crystal, symmetry, system, functional, remark, result
(211)-oriented Al2MoO6 surface, P4_2/mnm, -, ML-r2SCAN+rVV10, -, surface energy 1.31 J/m²
amorphous Ta2O5-HfO2-ZrO2 (molar ratio 37.9:49.7:12.4), -, -, ML-r2SCAN+rVV10, a learned potential made the glass, formation energy -3.31 eV/atom
AlSiS3, Cmc21, Nb on Si's site, ML-r2SCAN+rVV10 with HSE06 band edges, further charges may be stable, transition level above valence band (+1/0) 1.06 eV
La8Al2Ge, Immm, -, ML-DFT-r2SCAN, -, plasma frequency 2.46 eV
Sr4SbAs, P4/mmm, (101) surface, ML-r2SCAN+rVV10, -, surface energy 0.52 J/m²
(0001)-oriented HfGe2O6 surface, P-31m, -, ML-r2SCAN+rVV10, -, ionization energy 7.87 eV
TiAl(101)–HfSi(210) (FeB type) interface, -, -, ML-r2SCAN+rVV10, this method failed a lab check, work of separation 3.08 J/m²
amorphous Ni63Zr37, -, -, ML-DFT-r2SCAN, a learned potential made the glass, density 7.97 g/cm³
Ru(0001)–Ta2Si(112) (CuAl2 type) interface, -, -, ML-r2SCAN+rVV10, this method failed a lab check, work of separation 5.06 J/m²
amorphous Se69Sb21Te10, -, -, ML-r2SCAN+D3, a learned potential made the glass, estimated gap without tail states 1.01 eV
(11-24)-oriented BaPd3Ag2 surface, P6/mmm, -, ML-DFT-r2SCAN, -, work function 3.71 eV
Pm-3m FeNi3(110) covered by Ibam Na3AgO2(001), -, -, ML-r2SCAN+rVV10, this method failed a lab check, work of separation 1.87 J/m²
CrMnAu2, I-4m2, -, ML-DFT-r2SCAN, -, plasma frequency 4.62 eV
Y4SnSbN, Cmcm, (023) surface, ML-r2SCAN+rVV10, -, surface energy 1.13 J/m²
Pnma TiSi(210) covered by P4_2/nmc HfO2(100), -, -, ML-r2SCAN+rVV10, this method failed a lab check, work of separation 1.68 J/m²
(112)-oriented Pd4MgHg3 surface, P4/mmm, -, ML-DFT-r2SCAN, -, work function 4.50 eV
K(110)–SnO2(100) (rutile type) interface, -, -, ML-r2SCAN+rVV10, this method failed a lab check, work of separation 1.31 J/m²
STeO3, R3c, -, ML-DFT-r2SCAN, -, shear modulus 10.0 GPa
amorphous Y2O3-Bi2O3-Al2O3-TiO2 (molar ratio 47.2:19.4:18.5:14.8), -, -, ML-r2SCAN+rVV10, a learned potential made the glass, formation energy -3.21 eV/atom
MoIn on amorphous HfO2, -, -, ML-DFT-r2SCAN, a learned potential made the glass, unrelaxed work of separation 0.61 J/m²
C10H10O2, P-1, -, ML-DFT-r2SCAN, -, mean lattice thermal conductivity with one isotope of each element at 300 K by the Boltzmann equation in r2SCAN 2.09 W/(m K)
Ba3Ga3Cu4Sb4Rh2, Pmm2, -, ML-DFT-r2SCAN, -, bulk modulus 67 GPa
Tl2ZnCdSnSe5, P1, (010) surface, ML-r2SCAN+rVV10, -, surface energy 0.30 J/m²
Fe6BeGa, Pmma, (211) surface, ML-DFT-r2SCAN, -, surface energy 2.24 J/m²
(31-1)-oriented auric sulfide surface, C2, -, ML-r2SCAN+rVV10, -, ionization energy 5.88 eV
(10-10)-oriented Ca2TeS surface, R-3m, -, ML-r2SCAN+rVV10, -, ionization energy 5.01 eV
Ti3Cd2Cu2P3, P2_1/c, -, ML-DFT-PBEsol, -, phonon-limited resistivity at 300 K 48 μΩ cm
(C6H8N4)I2, C2/m, -, ML-DFT-HSE06, -, electronic permittivity 3.26
Zn2SnSiP4, I-4, Ni on Zn's site, ML-DD-RSH-CAM, further charges may be stable, transition level above valence band (0/-1) 1.25 eV
NaLiBi2W4O16, P21, -, ML-DFT-r2SCAN, without LO-TO splitting, highest zone-center phonon 975 cm⁻¹
(012)-oriented Al3Ga3Fe10 surface, Fmmm, -, ML-DFT-r2SCAN, -, surface energy 1.81 J/m²
I4/m Ba2CaWO6(001)/F-43m GaP(100), -, -, ML-r2SCAN+rVV10 with HSE06 band edges, -, valence offset (film less substrate) -2.59 eV